# Approximate values from a learned model for real and hypothetical materials (not first-principles results)

With ML-r2SCAN+rVV10, we obtain for non-crystalline TiSrZrOx (Ti:Sr:Zr = 67:26:7) (remark: a learned potential made the glass) a per-atom formation energy of -3.40 eV/atom.